crystal, space group, case, functional, kL (no isotope scattering) [W m⁻¹ K⁻¹]
Be2In5CuTe4Se6, C2/m, at 300 K, ML-r2SCAN+rVV10, 2.4